compound, method, remark, effective workfunction Φ_eff [eV]
film of PdAu on ZrO₂, ML-r²SCAN, a learned potential made the glass; this method failed a lab check, 4.97
crystalline AlN on amorphous HfO2, ML-r²SCAN, a learned potential made the glass; this method failed a lab check, 3.74
"film of largely disordered Cu₃Zr on HfO₂, interfacial oxygen 7 nm⁻²", ML-r²SCAN, a learned potential made the glass; this method failed a lab check, 4.08
"film of crystalline W₃TaC₄ on ZrO₂, interfacial oxygen 7 nm⁻²", ML-r²SCAN, a learned potential made the glass; this method failed a lab check, 4.18
film of W₃Au on ZrO₂, ML-r²SCAN, a learned potential made the glass; this method failed a lab check, 4.24
film of crystalline HfTiN₂ on ZrO₂, ML-r²SCAN, a learned potential made the glass; this method failed a lab check, 3.54
film of Ta₃Ru on ZrO₂, ML-r²SCAN, a learned potential made the glass; this method failed a lab check, 3.96
film of AlSb on HfO₂, ML-r²SCAN, a learned potential made the glass; this method failed a lab check, 3.53
PbIn on amorphous ZrO2, ML-r²SCAN, a learned potential made the glass; this method failed a lab check, 4.06
film of CuSi on HfO₂, ML-r²SCAN, a learned potential made the glass; this method failed a lab check, 3.93
SbRu on amorphous Al2O3 with 2 O/nm² between them, ML-r²SCAN, a learned potential made the glass; this method failed a lab check, 4.97
film of crystalline Ir on HfSiO₄, ML-r²SCAN, a learned potential made the glass; this method failed a lab check, 5.41
"film of PdW on ZrO₂, interfacial oxygen 4.5 nm⁻²", ML-r²SCAN, a learned potential made the glass; this method failed a lab check, 4.65
film of crystalline Rh₃Pt on HfO₂, ML-r²SCAN, a learned potential made the glass; this method failed a lab check, 5.03
PbCr on amorphous HfSiO4, ML-r²SCAN, a learned potential made the glass; this method failed a lab check, 4.34
IrZn on amorphous HfO2, ML-r²SCAN, a learned potential made the glass; this method failed a lab check, 4.02
film of Zr₃W on HfO₂, ML-r²SCAN, a learned potential made the glass; this method failed a lab check, 3.51
film of PtAu on HfSiO₄, ML-r²SCAN, a learned potential made the glass; this method failed a lab check, 5.32
"film of largely disordered Al₃Pt on ZrO₂, interfacial oxygen 2 nm⁻²", ML-r²SCAN, a learned potential made the glass; this method failed a lab check, 3.56
"film of crystalline Pt₃W on HfO₂, interfacial oxygen 7 nm⁻²", ML-r²SCAN, a learned potential made the glass; this method failed a lab check, 5.88
crystalline Ru3Rh on amorphous HfO2, ML-r²SCAN, a learned potential made the glass; this method failed a lab check, 4.64
film of LaOs on ZrO₂, ML-r²SCAN, a learned potential made the glass; this method failed a lab check, 3.54
MoSb on amorphous ZrO2, ML-r²SCAN, a learned potential made the glass; this method failed a lab check, 4.48
W3Mn on amorphous SiO2, ML-r²SCAN, a learned potential made the glass; this method failed a lab check, 4.20